{"formula": "Si2GeAs4", "sg": "P31", "case": "at 300 K", "xc": "ML-r2SCAN", "lattice thermal conductivity without isotope scattering [W/mK]": 14.1}
{"formula": "glassy Si0.81Al0.19O1.905", "xc": "an ML model of a learned potential", "mass per unit volume [g cm⁻³]": 2.25}
{"formula": "double-layer MgCu3Sb2(TeH)6", "xc": "ML-r²SCAN+rVV10", "remark": "this method failed a lab check", "reversible work of separation per unit interface area [J m⁻²]": 0.326}
{"formula": "Pt", "case": "isolated Ge solute atom", "xc": "ML-r2SCAN", "solution energy E_sol (elemental solute reference) [eV]": -0.72}
{"formula": "ZnF2 (110) [P4_2/mnm] with a SrTe (100) [Fm-3m] overlayer", "xc": "ML-r²SCAN+rVV10 with HSE06 band edges", "hole barrier from SrTe into ZnF2 [eV]": 4.61}
{"formula": "HoHS", "sg": "P-6m2", "xc": "ML-r2SCAN", "remark": "without LO-TO splitting", "highest-frequency Γ mode without LO–TO splitting [cm^-1]": 1151}
{"formula": "Ba2CaMoO6", "sg": "#14", "xc": "ML-r²SCANh", "static dielectric constant ε_0": 27.7}
{"formula": "Y on AlN(0001)", "xc": "ML-r2SCAN", "interface energy E_int [J m⁻²]": 0.17}
{"formula": "Y2MgHfO6", "sg": "P21/c", "case": "interstitial Mg, in the growth that favours it most", "xc": "ML-r²SCAN with HSE06 band edges", "remark": "further charges may be stable", "formation energy (E_F = E_g/2) [eV]": 0.47}
{"formula": "HfNb2S2", "sg": "#107", "xc": "ML-r²SCAN+rVV10", "modulus of rigidity (G) [GPa]": 68}
{"formula": "LaTi14Fe2Bi7Te5O35", "sg": "#12", "xc": "ML-r²SCAN+U and HSE06", "static dielectric constant ε_0": 30.8}
{"formula": "(010)-oriented Ba2MgF6 surface", "sg": "#64", "xc": "ML-r2SCAN", "specific surface energy [J m⁻²]": 0.49}
{"formula": "glassy Si0.86Ti0.14O2", "xc": "an ML model of a learned potential", "mass per unit volume [g cm⁻³]": 2.27}
{"formula": "NaTi17Ta3C14O10", "sg": "#164", "xc": "ML-r2SCAN", "bulk modulus K [GPa]": 114}
{"formula": "CdSn4Se5", "sg": "#156", "xc": "ML-DD-RSH-CAM with spin-orbit coupling", "predicted band gap [eV]": 0.63}
{"formula": "glassy Al0.51Si0.49OxNy (N/(N+O) = 0.37)", "xc": "ML-HSE06", "remark": "a learned potential made the glass", "predicted bandgap energy with band tails included [eV]": 4.33}
{"formula": "Sc4Cr2Si3C3", "sg": "#15", "xc": "ML-r2SCAN", "predicted band gap [eV]": 0.00}
{"formula": "Bi (01-12)/1L BiOBr", "xc": "ML-r²SCAN+rVV10 with HSE06 band edges", "remark": "this method failed a lab check", "n-SBH [eV]": -0.34}
{"formula": "Si1−xGex (x = 0.9375)/GaAs1−xPx (x = 0.375) heterojunction, strained to In0.8125Ga0.1875P (001)", "xc": "ML-HSE06 + spin-orbit coupling", "remark": "this method failed a lab check", "hole barrier from Si0.0625Ge0.9375 into GaAs0.625P0.375 [eV]": 0.56}
{"formula": "Li2RaSe2", "sg": "#139", "xc": "ML-r2SCAN", "formation energy [eV atom⁻¹]": -1.75}
{"formula": "Ba2TmUO6", "sg": "#148", "case": "at 300 K", "xc": "ML-r2SCAN", "lattice thermal conductivity without isotope scattering [W/mK]": 2.32}
{"formula": "glassy Si0.48Mg0.45B0.07O1.515", "xc": "ML-r²SCAN+rVV10", "remark": "a learned potential made the glass", "density (d) [g cm⁻³]": 2.68}
{"formula": "Dy2SnS5", "sg": "#55", "xc": "ML-r2SCAN", "bulk modulus K [GPa]": 87}
{"formula": "Y3ZrBPt5Rh2", "sg": "#123", "xc": "ML-r2SCAN", "modulus of rigidity (G) [GPa]": 60}